{"compound": "Ag4As16BP3", "space_group": "C2/c, No. 15", "method": "ML-r2SCAN and r2SCAN+rVV10", "ion-clamped dielectric constant": 13.0}
{"compound": "BiMgO12P3Ti", "space_group": "R3c, No. 161", "method": "ML-HSE06", "ion-clamped dielectric constant": 3.36}
{"compound": "AuK8O11Os3Rb", "space_group": "C2/c, No. 15", "method": "ML-r2SCAN", "ion-clamped dielectric constant": 3.24}
{"compound": "strontium orthovanadate", "space_group": "C2/c, No. 15", "method": "ML-HSE06, on the structure from r2SCAN+U", "ion-clamped dielectric constant": 3.29}
{"compound": "WTe2", "space_group": "P63/mmc", "method": "ML-HSE06+D3", "ion-clamped dielectric constant": 13.9}
{"compound": "Al4SiSe4", "space_group": "I-4", "method": "ML-HSEsol", "ion-clamped dielectric constant": 6.59}
{"compound": "Mg6N2PSb", "space_group": "Fm-3m, No. 225", "method": "ML-HSE06", "ion-clamped dielectric constant": 9.4}
{"compound": "Ca2H6Ru", "space_group": "Fm-3m, No. 225", "method": "ML-HSE06", "ion-clamped dielectric constant": 4.10}
{"compound": "Ca2Li3O6Sb", "space_group": "C2/m, No. 12", "method": "ML-r2SCAN", "ion-clamped dielectric constant": 3.26}
{"compound": "Ba2H2Se", "space_group": "Ibam, No. 72", "method": "ML-HSEsol", "ion-clamped dielectric constant": 4.27}
{"compound": "RbFeCl4", "space_group": "Pnma", "method": "ML-r2SCAN+U+rVV10 and HSE06", "ion-clamped dielectric constant": 2.74}
{"compound": "PdRe2O8", "space_group": "C2", "method": "ML-r2SCAN", "ion-clamped dielectric constant": 3.77}
{"compound": "CuScSrTe3", "space_group": "P63mc, No. 186", "method": "ML-r2SCAN and r2SCAN+rVV10", "ion-clamped dielectric constant": 9.5}
{"compound": "InGeS", "space_group": "P-3m1", "method": "ML-r2SCAN and r2SCAN+rVV10", "ion-clamped dielectric constant": 8.7}
{"compound": "AgCs2NbS4", "space_group": "Fddd, No. 70", "method": "ML-r2SCAN and HSE06", "ion-clamped dielectric constant": 3.78}
{"compound": "KSmTe2", "space_group": "R-3m", "method": "ML-r2SCAN and r2SCAN+rVV10", "ion-clamped dielectric constant": 6.06}
{"compound": "LaMoO4", "space_group": "P21/c, No. 14", "method": "ML-HSE06", "ion-clamped dielectric constant": 4.98}
{"compound": "Ag2P2S6", "space_group": "Immm, No. 71", "method": "ML-r2SCAN", "ion-clamped dielectric constant": 5.75}
{"compound": "Gd4O12PoTi2", "space_group": "Fmm2, No. 42", "method": "ML-HSE06", "ion-clamped dielectric constant": 4.70}
{"compound": "LAMOX", "space_group": "P-1, No. 2", "method": "ML-HSE06", "ion-clamped dielectric constant": 4.15}
{"compound": "Bi2CuInO6", "space_group": "P-1, No. 2", "method": "ML-r2SCAN", "ion-clamped dielectric constant": 8.1}
{"compound": "Be4HfN4", "space_group": "R3m, No. 160", "method": "ML-r2SCAN", "r2SCAN electronic dielectric constant": 5.91}
{"compound": "HgO8Tc2", "space_group": "P-3, No. 147", "method": "ML-r2SCAN", "r2SCAN electronic dielectric constant": 3.65}
{"compound": "lithium gallium telluride", "space_group": "P-4m2, No. 115", "method": "ML-HSE06", "ion-clamped dielectric constant": 6.68}